# Values estimated by a neural network for known or invented materials (not first-principles results)

## Sc2O2S(0001) [P63/mmc]/WC(11-20) [P-6m2] interface, fit 3
ML-r²SCAN+rVV10 results
remark: this method failed a lab check
work of separation: 2.1 J/m^2

## hexagonal TiLa23 [P63/mcm]
ML-r²SCAN results
plasma energy ħω_p: 1.9 eV

## Hf3ScBe2Si2B2 [P31m]
ML-GGA-PBEsol results
ρ(300 K): 21 uOhm cm

## In0.25Ga0.75As0.25P0.75/AlxGa1−xAs (x = 0.875) heterostructure on a (001) GaAs substrate
ML-HSE06 with spin–orbit coupling results
remark: this method failed a lab check
barrier height for holes going from the first layer to the second layer: 0.2 eV

## triclinic UKH2Br8 (001) surface [P-1], from the bulk band edges
ML-r²SCAN+rVV10 results
valence band maximum below the vacuum level: 6.9 eV

## tetragonal InCuSi2P4 [I-42m]
ML-r²SCAN results
high-frequency dielectric constant ε∞ (r2SCAN): 12

## RuP2(101) [Pnnm]/CuGaS2(101) [I-42d] interface
ML-r²SCAN+rVV10 results
remark: this method failed a lab check
work of separation: 1.3 J/m^2

## monoclinic Al4Mn3Sc2 [C2/m]
ML-r²SCAN results
bulk modulus B: 82 GPa

## LaNd2Cr3Te6O3 [P21/m]
ML-HSE results
remark: 4f levels left out
estimated bandgap energy: 0.2 eV

## orthorhombic Ga9Ag2Sr3 [Immm]
ML-r²SCAN results
E_f: -0.4 eV/atom

## monoclinic VTiO3 [Cc]
ML-r²SCAN results
bulk modulus B: 192 GPa

## cubic AgMg2Li [Fm-3m]
ML-r²SCAN results
plasma energy ħω_p: 7.7 eV